Estimated by a model fitted to DFT

surrogate HSE run on zincblende Si0.5Ge0.5, Pt_Ge-As_Si, chemically ordered alloy (remark: shallow levels aren't counted) finished: Ec − ε(0/+1) = 0.76 eV
estimated HSE run on wurtzite GaN [P63mc], Cd on Ga's site next to Zn on Ga's site (remark: shallow levels aren't counted) finished: Ec − ε(0/+1) = 3.12 eV
ML-estimated HSE run on MgO, N_i-F_O (remark: shallow levels aren't counted) finished: Ec − ε(+1/+2) = 4.81 eV
ML-estimated HSE run on Si, complex of a vanadium interstitial defect and a vanadium interstitial defect (remark: shallow levels aren't counted) finished: Ec − ε(+1/+2) = 0.72 eV
estimated HSE run on HfO2 [Pca21], C on O's site next to W on Hf's site (remark: shallow levels aren't counted) finished: Ec − ε(-2/-1) = 1.42 eV
ML-predicted HSE run on quartz (SiO2) [P3_221, no. 154], V_Si-Mg_Si (remark: shallow levels aren't counted) finished: Ec − ε(-4/-2) = 1.9 eV
estimated HSE run on HfZrO4 [Pc], Be on Hf's site next to Ca on Hf's site, an ordered alloy (remark: shallow levels aren't counted) finished: Ec − ε(-4/-2) = 3.55 eV
ML-predicted HSE run on AlAs, Mo_Al-C_Al (remark: shallow levels aren't counted) finished: Ec − ε(+1/+2) = 1.23 eV
estimated HSE run on 4H-SiC, Li_i-Sn_C (remark: shallow levels aren't counted) finished: Ec − ε(+1/+2) = 2.86 eV
surrogate HSE run on cubic Sc2O3, Be_i-V_O (remark: shallow levels aren't counted) finished: Ec − ε(+1/+2) = 0.95 eV
ML-estimated HSE run on bixbyite Y2O3, N_i-Be_Y (remark: shallow levels aren't counted) finished: Ec − ε(+2/+3) = 5.17 eV